compound & symmetry & method & remark & predicted band gap E$_g$ [eV] \\
\hline
Y4AlFeAg5S11 & P63 & ML-HSE06 & - & 2.18 \\
SmGeO & P-1 & ML-HSE06 with spin-orbit coupling & 4f levels left out & 0.37 \\
C$_{10}$H$_{14}$ & P2$_1$/c & ML-HSE06 & - & 5.15 \\
Al3 As1 Ga1 Sb3 & Pmn2$_1$ & ML-HSE06 & - & 1.37 \\
Au1 O6 Pd2 Zn1 & Cmmm & ML-HSE06 & - & 0.00 \\
Mg7 Ni16 O32 Pb1 & C2 & ML-HSE06 & - & 1.67 \\
Be3 Cl3 P1 S2 Si1 & Fmm2 & ML-HSE06 & - & 3.99 \\
Ni2 Ru1 Te3 & P2$_1$/m & ML-HSE06 & - & 0.00 \\
Bi1 Co2 Ni5 O20 Re2 Sb1 & P3 & ML-HSE06 & - & 1.95 \\
Na4 S5 U1 & I4/m & ML-GW (G0W0 from r2SCAN) & - & 2.34 \\
Ca3 P4 Si2 & P2$_1$/c & ML-HSE06 & - & 1.59 \\
Ni4GaGe3 & Cm & ML-HSE06 & - & 0.00 \\